monoclinic ordered MgI1.5Cl1.5 (space group C2); ML-r²SCANh (remark: without LO-TO splitting); highest-frequency Γ mode without LO–TO splitting: 314 cm-1
triclinic CaGe2O5; ML-r²SCAN (remark: without LO-TO splitting); highest-frequency Γ mode without LO–TO splitting: 871 cm-1
triclinic CdHg4O10PbSiTe (space group P-1); ML-r²SCANh (remark: without LO-TO splitting); highest-frequency Γ mode without LO–TO splitting: 887 cm-1
NiFe2Te2 (space group Ibam); ML-r²SCAN (remark: without LO-TO splitting); highest-frequency Γ mode without LO–TO splitting: 255 cm-1
orthorhombic OsP2 (space group Pnnm); ML-r²SCAN (remark: without LO-TO splitting); highest-frequency Γ mode without LO–TO splitting: 527 cm-1
triclinic InNbO6Ti (space group P-1); ML-r²SCAN (remark: without LO-TO splitting); highest-frequency Γ mode without LO–TO splitting: 817 cm-1
TiPdAl (space group P63/mmc); ML-r²SCAN (remark: without LO-TO splitting); highest-frequency Γ mode without LO–TO splitting: 346 cm-1
SrGa2O4 (space group P21/c); ML-r²SCAN+rVV10 (remark: without LO-TO splitting); highest-frequency Γ mode without LO–TO splitting: 789 cm-1
tetragonal BaCuO12Sr4Te2 (space group I-4m2); ML-r²SCAN (remark: without LO-TO splitting); highest-frequency Γ mode without LO–TO splitting: 734 cm-1
tetragonal IrZn8 (space group I4/mmm); ML-r²SCAN (remark: without LO-TO splitting); highest-frequency Γ mode without LO–TO splitting: 213 cm-1
SrCeMn3Ag3Br16 (space group C2/m); ML-r²SCAN+U (remark: without LO-TO splitting); highest-frequency Γ mode without LO–TO splitting: 216 cm-1
monoclinic Be2GeMg4O14Si3 (space group Cm); ML-r²SCAN (remark: without LO-TO splitting); highest-frequency Γ mode without LO–TO splitting: 1071 cm-1
rhombohedral Al6O12Te (space group R-3); ML-r²SCAN (remark: without LO-TO splitting); highest-frequency Γ mode without LO–TO splitting: 847 cm-1
tetragonal AlPt2SbZr2 (space group I-42d); ML-r²SCAN (remark: without LO-TO splitting); highest-frequency Γ mode without LO–TO splitting: 306 cm-1
monoclinic F8Fr4Nb3O8Ta (space group P2/c); ML-r²SCANh (remark: without LO-TO splitting); highest-frequency Γ mode without LO–TO splitting: 937 cm-1
ZnBe7O8 (space group P212121); ML-r²SCANh (remark: without LO-TO splitting); highest-frequency Γ mode without LO–TO splitting: 953 cm-1
Sr12In2Sb3Cl2F15 (space group Pnc2); ML-r²SCANh (remark: without LO-TO splitting); highest-frequency Γ mode without LO–TO splitting: 356 cm-1
triclinic B8CIn3V4Zr2 (space group P1); ML-r²SCAN (remark: without LO-TO splitting); highest-frequency Γ mode without LO–TO splitting: 1014 cm-1
monoclinic C14H12BF2NO2 (space group Cc); ML-r²SCAN+rVV10 (remark: without LO-TO splitting); highest-frequency Γ mode without LO–TO splitting: 3190 cm-1
Sr6Y2Al4S15 (space group C2); ML-r²SCANh (remark: without LO-TO splitting); highest-frequency Γ mode without LO–TO splitting: 530 cm-1
hexagonal S2Se2VW (space group P-6m2); ML-r²SCAN+rVV10 (remark: without LO-TO splitting); highest-frequency Γ mode without LO–TO splitting: 432 cm-1
rhombohedral F6MoTl3 (space group R-3); ML-r²SCAN (remark: without LO-TO splitting); highest-frequency Γ mode without LO–TO splitting: 492 cm-1
SrMn3(V2O7)2 (space group Pna21); ML-r²SCAN+U (remark: without LO-TO splitting); highest-frequency Γ mode without LO–TO splitting: 942 cm-1
triclinic Li4O5S (space group P-1); ML-r²SCAN (remark: without LO-TO splitting); highest-frequency Γ mode without LO–TO splitting: 1067 cm-1
PdH2S4O14 (space group P4/m); ML-r²SCAN (remark: without LO-TO splitting); highest-frequency Γ mode without LO–TO splitting: 3007 cm-1
monoclinic MgO6PbSi2 (space group C2/c); ML-r²SCAN+D4 (remark: without LO-TO splitting); highest-frequency Γ mode without LO–TO splitting: 1045 cm-1
orthorhombic BiO11SbUV2 (space group P2_12_12_1); ML-PBEsol+U (remark: without LO-TO splitting); highest-frequency Γ mode without LO–TO splitting: 966 cm-1
tetragonal CaO7Si2Sr2 (space group P-42_1m); ML-r²SCAN0 (remark: without LO-TO splitting); highest-frequency Γ mode without LO–TO splitting: 1058 cm-1
triclinic Cd3PtSe7V (space group P-1); ML-r²SCAN+rVV10 (remark: without LO-TO splitting); highest-frequency Γ mode without LO–TO splitting: 290 cm-1
hexagonal Cs2F6Ti (space group P6_3mc); ML-r²SCAN (remark: without LO-TO splitting); highest-frequency Γ mode without LO–TO splitting: 636 cm-1
triclinic Ag2F7Zn2 (space group P-1); ML-r²SCAN (remark: without LO-TO splitting); highest-frequency Γ mode without LO–TO splitting: 474 cm-1
tetragonal Cu2F8Pa (space group I-42m); ML-PBEsol+U (remark: without LO-TO splitting); highest-frequency Γ mode without LO–TO splitting: 532 cm-1